orthorhombic EuSr$_{3}$Te$_{4}$ (space group Pmn2$_{1}$); ML-r2SCAN+rVV10; stiffness matrix element C$_{11}$ 63 GPa
orthorhombic Mg$_{6}$O$_{8}$Ta (space group Cmmm); ML-r2SCAN with independent particles and G0W0's gap; Abbe no. 19.9
triclinic CaMg$_{2}$O$_{6}$W (space group P-1); ML-r2SCAN+U; stiffness matrix element C$_{12}$ 80 GPa
tetragonal AgRh$_{3}$Sn$_{4}$Sr$_{2}$ (space group P-4m2); ML-r2SCAN meta-GGA; density of states at the Fermi level with spin-orbit coupling 0.616 per eV per atom
orthorhombic NiPd$_{2}$Sn (space group Fmmm); ML-r2SCAN meta-GGA; plasma frequency along the direction where it is highest 2.77 eV
rhombohedral Tm(HCO$_{2}$)$_{3}$ (space group R3m); ML-r2SCAN meta-GGA; hydrostatic charge coefficient d$_{h}$ (absolute value) 1.45 pC/N
ZrOsB4 (space group Immm); ML-r2SCAN meta-GGA; reflectivity for light of wavelength 633 nm 53.7 %
tetragonal S$_{9}$Si$_{5}$Te (space group P-4), neutral Si vacancy defect (VSi); ML-r2SCAN meta-GGA; ΔM$_{tot}$ per vacancy 0.007 μ_B
tetragonal Al$_{4}$Ni$_{6}$Si$_{3}$Sn$_{3}$ (space group P4/nmm); ML-r2SCAN meta-GGA; imaginary part of the interband dielectric function at 0.75 eV 43.0
SnLa2FeS5 (space group I4/mcm), (211) surface; ML-r2SCAN meta-GGA; predicted surface bandgap E$_{g}$ 0.32 eV
rhombohedral BrCl$_{3}$Mg$_{2}$ (space group R-3m), substitutional Se impurity at the Cl site (SeCl), in the growth that favours it most; ML-r2SCAN+rVV10 with HSE06 band edges (remark: further charges may be stable); ΔE$_{f}$(q = +2) with the Fermi energy at the VBM -0.11 eV
rhombohedral Mo$_{2}$N$_{6}$OSr$_{6}$ (space group R-3); ML-r2SCAN meta-GGA; cohesive energy per atom 4.78 eV per atom